La3Hf2VN6 (I4mm) by ML-r²SCAN => ρλ product along the best axis 29.4 ×10⁻¹⁶ Ω m²
MgIn5S2 (I4/mmm) by ML-r²SCAN => ρλ product along the best axis 15.6 ×10⁻¹⁶ Ω m²
Fe3TiN4 (R-3m) by ML-r²SCAN => ρλ product along the best axis 17.8 ×10⁻¹⁶ Ω m²
ordered Ti0.2Zr0.8Rh (#123) by ML-r²SCAN => ρλ product along the best axis 7.2 ×10⁻¹⁶ Ω m²
Cr6GaO3S2 (#8) by ML-r²SCAN => ρλ product along the best axis 26.1 ×10⁻¹⁶ Ω m²
BiTaO (Imm2) by ML-r²SCAN => ρλ product along the best axis 11.3 ×10⁻¹⁶ Ω m²
Ni3V8Sn (#156) by ML-r²SCAN => ρλ product along the best axis 20.6 ×10⁻¹⁶ Ω m²
Ba3Ag2Sb7 (#65) by ML-r2SCAN+rVV10 => ρλ product along the best axis 15.5 ×10⁻¹⁶ Ω m²